Output of a DFT surrogate (not calculations).

Task: estimate the ML-r2SCAN shifted to the HSE06 gap result for triclinic C2LiN7O6 (No. 2).
Answer: real part of the complex refractive index at 589 nm 1.78

Task: estimate the ML-r2SCAN+rVV10 result for trigonal AuO (No. 152).
Answer: phonon zero-point energy E_ZP 55.1 meV/atom

Task: estimate the ML-r2SCAN result for rhombohedral AsHf2Si (No. 160).
Answer: absorptive part of the interband relative permittivity at 2 eV 17.0

Q: What does ML-r2SCAN give for orthorhombic O14Sr5Te3 (No. 64)?
A: The m*_DOS (electrons) is 0.50 m_0.